Estimated by a model fitted to DFT

Task: estimate the ML-HSE06 result for migration of interstitial Bi in Al2O3 (C2/m) (θ-phase, charge +3).
Answer: migration barrier 1.58 eV

Task: estimate the ML-predicted HSE06 result for the first-neighbour pair formed by an interstitial Li atom and interstitial N in wurtzite GaN.
Answer: defect-pair binding energy for Li_i(+1) + N_i(0) → Li_i–N_i(+1) 0.52 eV

Q: What does surrogate hybrid DFT (HSE06) give for Sr at the Hf position next to an interstitial vanadium atom in polar orthorhombic HfO2 (Pca2_1, No. 29)?
A: The association energy (energy cost of separating the pair) for (Sr_Hf-vanadium_i)′′ formed from Sr_Hf′′ + vanadium_i^{×} is 0.46 eV.

Q: What does surrogate r2SCAN give for diffusing P interstitials carrying total charge +3 in SiO2 (α-quartz)?
A: The migration barrier is 0.97 eV.

Q: What does surrogate HSE06 give for niobium at an aluminum site beside substitutional iron on the aluminum sublattice in wurtzite AlN (P63mc)?
A: The binding energy (positive if they attract) (Fe_Al(0) + Nb_Al(+1) → Fe_Al–Nb_Al(+1)) is 0.96 eV.

Q: What does surrogate HSE06 give for a complex of Si in place of one O atom and the Zr vacancy in monoclinic ZrO2 (remark: shallow levels aren't counted)?
A: The thermodynamic charge transition level (0/-1) from the valence band is 3.53 eV.

Q: What does surrogate r2SCAN give for vacancy-mediated P_O (V_O partner) in charge state +1 in hafnon, HfSiO4?
A: The migration energy is 2.53 eV.

Task: estimate the ML-predicted HSE06 result for tin at a gallium site next to interstitial hydrogen in InGaZnO4 (P2/m) (an ordered alloy).
Answer: defect-pair binding energy for Sn_Ga(+1) + H_i(+1) → Sn_Ga–H_i(+2) -0.36 eV

Task: estimate the ML-HSE06 result for N on O's site next to interstitial N in beta-Ga2O3 (C2/m).
Answer: binding energy of the pair in charge state +4 0.22 eV

Q: What does ML-HSE06 give for one Pt atom in place of a host C atom and Ti on the Si sublattice side by side in 4H-SiC (P63mc)?
A: The energy gain upon Pt_C(+3) + Ti_Si(0) → Pt_C–Ti_Si(+3) is 0.9 eV.

Q: What does surrogate HSE06 give for Ba atom at an interstitial site, q = +2 in β-Si3N4?
A: The kinetic barrier to long-range diffusion is 0.22 eV.

Q: What does estimated HSE06 give for interstitial Cu with Sb on the Ge sublattice as its nearest neighbour in rutile GeO2?
A: The binding energy at E_F = the valence band's top is -1 eV.

Task: estimate the ML-estimated HSE06 result for a nearest-neighbor pair of interstitial N and a F_i interstitial in diamond cubic Si.
Answer: complex binding energy, F_i(+1) + N_i(-1) → F_i–N_i(0) 2.15 eV

Q: What does ML-estimated HSE06 hybrid DFT give for an interstitial potassium atom complexed with an interstitial vanadium atom in alpha-Ge (remark: shallow levels aren't counted)?
A: The Ec − ε(+/0) is 0.08 eV.

Q: What does estimated HSE06 give for a single B atom replacing Cu with one Si atom in place of a host Cu atom as its nearest neighbour in cuprite Cu2O?
A: The neutral complex dissociation energy is 0.4 eV.

Q: What does estimated HSE06 give for a missing As atom paired with a vacant As site in zinc-blende AlAs (remark: shallow levels aren't counted)?
A: The transition level above valence band (0/-2) is 1.58 eV.